# ML estimates for known or invented materials (not simulated directly)

Task: estimate the ML-r²SCAN result for the interchange of one Mg atom and one V atom in V₄Mg₂Na₂CN (Fd3̄m) (charge: 0).
Answer: defect formation energy E_form of a closely spaced antisite pair 1.42 eV

Q: What does ML-r²SCAN give for As and Ga on each other's sites in Ga4As3N (P-43m) (charge: 0)?
A: The defect formation energy E_form of a closely spaced antisite pair is 2.47 eV.

Q: What does ML-r²SCAN give for the interchange of one Li atom and one Cu atom in Li₂₂Cu₄O₁₃ (lithium copper oxide) (I4/m) (charge: 0)?
A: The defect formation energy E_form of a closely spaced antisite pair is 0.57 eV.

Task: estimate the ML-r²SCAN result for the interchange of one Au atom and one Mg atom in Mg₂Ni₅Au intermetallic (Pbam) (charge: 0).
Answer: defect formation energy E_form of a closely spaced antisite pair 0.42 eV